These notes report only estimates from a machine-learned model of what the named methods would give, not calculations or measurements. Some random noise has been added.

As for a pair of adjacent defects in SiGe, ordered as zinc blende (the real alloy is random) comprising a single Sc interstitial and In substituting for Ge (remark: all defects neutral), the pair binding energy with ML-estimated HSE06 comes out at 1.6 eV.
Entry for Ni(001) in contact with β-YF3-type YF3(111) across an interface containing an amount of O equivalent to 0.11 ML (remark: not checked against measurements): ML-estimated r2SCAN relaxed work of separation (impurity left on the energetically preferred surface) = about 0.32 J/m2.
In the case of interstitial Na added to the vacancy-dopant cluster C3V in Si, the trap binding energy (last interstitial only, all species neutral, positive if trapped) from ML-estimated HSE06 is 4.7 eV.
Here the binding energy of the added interstitial for one Al atom in an interstitial position added to a single P2V defect in silicon (remark: all defects neutral) is given by ML-estimated HSE06 as about 5.3 eV.
For a single Fe atom replacing Sr next to the Ta interstitial in SrTiO3, the pair binding energy (neutral charge states, negative if unbound) at the ML-estimated HSE06 level of theory is 5.05 eV.
Our ML-estimated HSE06 estimate of the pair stabilization energy (energy saved by combining two neutral defects into a neutral complex) for the nearest-neighbour configuration of interstitial Hf and substitutional Sb on the P site in GaP (F-43m) is 0.5 eV.
For a vacant site bordered by three Zn and one In in substitutional positions in Si (Fd-3m), the total neutral-cluster binding energy expected from ML-estimated HSE06 is 6.9 eV.
For one Mn atom in place of a host Si atom adjacent to a substitutional Ti atom in Si (remark: all defects neutral), the binding energy at the ML-estimated HSE06 level of theory is 1.3 eV.
Question: For the first-neighbour pair formed by substitutional Ru on the Sc site and Bi at a site normally held by O in bixbyite Sc2O3 (remark: all defects neutral), what is the defect-defect binding energy in ML-estimated HSE06? Answer: about 2.1 eV.
For reference, the ML-estimated r2SCAN work of separation for W(110) deposited over 4.2e14 atoms/cm² of Zr on TaN-ended ε-Fe2N-type Ta2N(10-11) (remark: not checked against measurements) is 3.1 J/m².
Going by ML-estimated HSE06, the defect-pair binding energy (all species neutral, positive for attraction) for the Co_Si substitutional defect and In on the Ge sublattice on neighbouring sites in SiGe (F-43m) should be 0.4 eV.
The entry for an extra H atom between lattice sites in the first coordination shell of a single Mg atom replacing Y in Y2O3 (Ia-3) records the ML-estimated HSE06 complex binding energy (sum of the two neutral formation energies minus that of the neutral pair) as 5.5 eV.
For vanadium at an interstitial site adjacent to the Te-on-O substitution in MgO (Fm-3m) (remark: all defects neutral), the ML-estimated HSE06 pair binding energy is 1.28 eV.
For an interface between Pb and SiGe(110) containing Li at an interstitial site (remark: an idealized interface), the segregation energy (negative when the best interface site is more stable than a site inside the semiconductor) expected from ML-estimated r2SCAN is -1.0 eV.
Q: What is the ML-estimated r2SCAN relaxed work of separation (cost per unit area of detaching the film, with the impurity on the more favourable face) for an overlayer of Cr(110) on HfO2(101) (tetragonal zirconia structure) with 12.5 atoms of N per square nanometre at the buried interface (remark: not checked against measurements)? A: 1.1 J/m².
